According to ML-r2SCAN, the (110) surface of ZrNbSn in P4/nmm has a workfunction of 4.05 eV.

According to an ML model of a dielectric-dependent hybrid + spin-orbit coupling, β-Ga2O3/β-AlGaO3 on β-Al1.5In0.25Ga0.25O3(010) (remark: this method failed a lab check) has a conduction-band edge of β-AlGaO3 above that of β-Ga2O3 of 1.14 eV.

At the ML-r2SCAN level, a dilute Ca impurity in fcc gold shows a solution energy E_sol (elemental solute reference) of -2.10 eV.

According to ML-HSE06, Sc4PS3 in Pm-3m has an estimated bandgap energy of 0.00 eV.

At the ML-HSE06 level, TlAgCd2Se4 in I-4 shows a formation enthalpy of -0.50 eV atom⁻¹.

At the ML-r2SCAN level, amorphous Sb66Al34 oxynitride with 22% N (remark: a learned potential made the glass) shows an energy of formation per atom of -1.77 eV atom⁻¹.

At the ML-r2SCAN+rVV10 level, a SrAuBi2(001) slab in Cmcm shows a workfunction of 3.85 eV.

At the ML-r2SCAN+rVV10 level, monolayer Bi2Se3 on ZrN(100) shows a rigid work of separation of 1.71 J/m².

According to ML-r2SCAN+rVV10, Cu2MgSiS4 in I-42m (remark: without LO-TO splitting) has an ω_max(Γ) of 507 1/cm.

At the ML-r2SCAN+rVV10 with HSE06 band edges level, AgGaSe2(101) [I-42d] deposited on InF3(01-12) [R-3c], fit 2 shows a valence-band edge of AgGaSe2 above that of InF3 of 4.84 eV.

According to ML-r2SCAN+rVV10, an Y5Bi4Te(310) slab in I4/m has a workfunction of 3.59 eV.

According to ML-HSE06+D3, NbI2Br2 in Immm has an estimated bandgap energy of 1.71 eV.

According to an ML model of the study of adsorption in HSE06 (starting from r2SCAN's structures), a HoThCo4(112) slab in Pmmm has a Cl adsorption energy (HSE06) of -2.38 eV.

At the ML model of the study of adsorption in HSE06 (starting from r2SCAN's structures) level, the (211) surface plane of HfC (hafnium carbide) in Fm-3m shows a H adsorption energy (HSE06) of -1.01 eV.

At the ML-r2SCAN+U+rVV10 and HSE06 level, K2SrMnBi2Cl12 in P-31c shows a clamped-ion dielectric permittivity ε(∞) of 2.96.

At the ML-r2SCAN+rVV10 level, the TiTe2–1L WSSe (Se side down) interface shows a rigid work of separation of 0.28 J/m².